- triclinic Li3FeV(P2O7)2 (space group P1, No. 1): ML-r2SCAN+U+rVV10 formation energy -2.50 eV/atom